Estimated by a model fitted to DFT

| Crystal | Symmetry | Case | Functional | Result |
|---|---|---|---|---|
| α-quartz GeO2 | - | one Si atom in place of a host Ge atom paired with Cu substituting for Ge at nearest-neighbour distance | ML-predicted HSE06 | complex binding energy for total charge +1 0.36 eV |
| monoclinic HfO2 | P21/c | B replacing a Hf atom paired with a vacant O site | estimated HSE06 | binding energy (positive if they attract) (B_Hf(0) + v_O(+2) → B_Hf–v_O(+2)) 1.46 eV |
| monoclinic ZrO2 | P21/c | La on Zr's site next to W on Zr's site | ML-HSE06 | binding energy for all-neutral constituents 3.19 eV |
| rutile SnO2 | - | titanium replacing a tin atom beside beryllium on the tin site | ML-estimated HSE06 | binding energy in the neutral charge state 0.57 eV |
| Hf0.5Zr0.5O2 in hafnia's polar orthorhombic form, with Hf and Zr in alternate (001) planes | - | C_O-Sr_Hf pair | ML-predicted HSE06 | charge-conserving binding energy for C_O(+4) + Sr_Hf(-2) → C_O–Sr_Hf(+2) 1.91 eV |
| hexagonal La2O3 | - | C on La's site next to Hf on La's site | estimated HSE06 | defect-pair binding energy for C_La(+3) + Hf_La(+1) → C_La–Hf_La(+4) 0.45 eV |
| 4H-SiC | - | vacancy left by a missing C atom with an interstitial Cr atom as its nearest neighbour | estimated HSE06 | binding energy (positive if they attract) (v_C(0) + Cr_i(+1) → v_C–Cr_i(+1)) 2.9 eV |
| wurtzite AlN | P63mc | nearest-neighbour configuration of Si on the Al sublattice and Cd occupying one Al site | estimated HSE06 | neutral binding energy 5.37 eV |
| β-Si3N4 | P63/m | single Se atom replacing N immediately neighbouring Mg at a site normally held by Si | ML-predicted HSE06 | pair binding energy at total charge +1 1.49 eV |
| orthorhombic Si2N2O | - | Mn-on-Si substitution with interstitial K as its nearest neighbour | ML-predicted HSE06 | binding energy associated with Mn_Si(-1) + K_i(+1) → Mn_Si–K_i(0) 1.35 eV |
| wurtzite ZnO | - | In atom occupying a Zn site next to a F interstitial | ML-estimated HSE06 | association energy for In_Zn(+1) + F_i(-1) → In_Zn–F_i(0) 0.72 eV |
| α-Al2O3 | - | Cl on O's site next to I on O's site | ML-HSE06 | pair binding energy for a Fermi level at the conduction band's bottom 0.79 eV |
| wurtzite GaN | - | S on the N sublattice adjacent to one Br atom in place of a host N atom | surrogate HSE06 | binding energy (positive if they attract) (between neutral defects) -0.01 eV |
| bixbyite Y2O3 | - | nearest-neighbor pair of a Li atom at an interstitial site and Zn in place of one Y atom | ML-predicted HSE06 | binding energy of the neutral pair 5.21 eV |
| diamond cubic Si | - | C substituting for Si as a nearest neighbour of Cd on the Si sublattice | ML-estimated HSE06 | defect-pair binding energy for C_Si(0) + Cd_Si(-2) → C_Si–Cd_Si(-2) 0.81 eV |
| zircon-type HfSiO4 | - | Re replacing a Hf atom beside Br in place of one O atom | ML-estimated HSE06 | binding energy (positive if they attract) (Fermi level at the valence band's top) -1.31 eV |
| crystalline InGaZnO4, with Ga and Zn ordered in rows | - | As on the O site paired with Si replacing an In atom | estimated HSE06 | binding energy (attraction positive) for As_O(-1) + Si_In(+1) → As_O–Si_In(0) 1.03 eV |
| bixbyite Sc2O3 | - | complex of substitutional Zr on the Sc sublattice and a Mn interstitial | ML-predicted HSE06 | complex binding energy, Zr_Sc(+1) + Mn_i(+4) → Zr_Sc–Mn_i(+5) -0.99 eV |
| bixbyite In2O3 | - | vacancy on the O sublattice next to W on the In sublattice | surrogate HSE06 | binding energy associated with W_In(+3) + v_O(+1) + 2 e⁻ → W_In–v_O(+2) 0.15 eV |
| rock-salt MgO | - | first-neighbour pair formed by Be substituting for Mg and a single Te atom replacing O | surrogate HSE06 | binding energy for Be_Mg(0) + Te_O(0) → Be_Mg–Te_O(0) 1.5 eV |
| zinc-blende GaP | F-43m | Ga at a site normally held by P adjacent to the As-on-Ga substitution | surrogate HSE06 | binding energy (positive if they attract) (between neutral defects) 2.56 eV |
| In0.5Ga0.5As, with In and Ga in alternate (001) planes (the real alloy is mostly random) | - | nearest-neighbor pair of S replacing an As atom and F replacing an As atom | estimated HSE06 | binding energy of the +3 complex -0.33 eV |
| fluorite CeO2 | - | C at a site normally held by Ce paired with Re on the Ce sublattice at nearest-neighbour distance | ML-estimated HSE06 | pair binding energy (C_Ce(-2) + Re_Ce(-1) → C_Ce–Re_Ce(-3)) 1.38 eV |
| 2H-WSe2 | - | 1NN complex of one Cl atom in place of a host Se atom with substitutional F on the Se site | ML-estimated HSE06 | neutral complex dissociation energy 0.77 eV |
| zinc-blende GaAs | - | Se substituting for As paired with Ti at a site normally held by Ga at nearest-neighbour distance | surrogate HSE06 | equilibrium binding energy at the conduction band's bottom 0.18 eV |
| cubic GaSb | - | first-neighbour pair formed by In on the Ga sublattice and one Y atom in place of a host Ga atom | surrogate HSE06 | complex binding energy with E_F at mid-gap -0.03 eV |
| cubic diamond (C) | - | complex of boron in place of one carbon atom and cobalt replacing a carbon atom | surrogate HSE06 | pair binding energy (B_C(-1) + Co_C(+1) → B_C–Co_C(0)) 1.72 eV |
| bulk 2H-MoS2 | - | one Ga atom in place of a host Mo atom and the Li interstitial side by side | estimated HSE06 | binding energy (attraction positive) for Ga_Mo(-3) + Li_i(+1) → Ga_Mo–Li_i(-2) 1.41 eV |
| zinc-blende ZnSe | F-43m | complex of substitutional silver on the zinc sublattice and beryllium on the zinc site | surrogate HSE06 | complex binding energy, Ag_Zn(-1) + Be_Zn(0) → Ag_Zn–Be_Zn(-1) 0.12 eV |
| quartz (SiO2) | P3221 | P_Si-S_O complex | ML-estimated HSE06 | fixed-charge binding energy for P_Si(-1) + S_O(0) → P_Si–S_O(-1) 1.2 eV |
| germanium | - | As_Ge-Na_i complex | estimated HSE06 | binding energy (attraction positive) for As_Ge(+1) + Na_i(+1) + 2 e⁻ → As_Ge–Na_i(0) 0.11 eV |